| compound | space group | functional | SOC-corrected formation energy [eV atom⁻¹] |
|---|---|---|---|
| rubidium sodium thorium selenide (RbNaThSe3) | No. 63 | ML-r²SCAN+rVV10 | -1.76 |